Approximate values from a learned model for known or invented materials (not first-principles results).

P42/ncm AuBr(001) on Cm ScAl3N4(010) [wurtzite (11-20)] was studied in ML-r2SCAN+rVV10, where its d_min (film–substrate) equals 2.75 Å.
Y3Zr2Si4 (P41212) was studied in ML-DFT-r2SCAN, where its total DOS at the Fermi energy equals 0.65 per eV per atom.
Within ML-DFT-r2SCAN, CsTb2Gd2CoSe4S3 (P21/c, monoclinic) (remark: 4f moments left out) is found to have a saturation magnetization of 0.002 T.
Within ML-DFT-r2SCAN, Ca5Te4S (Pn-3, cubic) is found to have a vibrational part of the static dielectric constant of 6.2.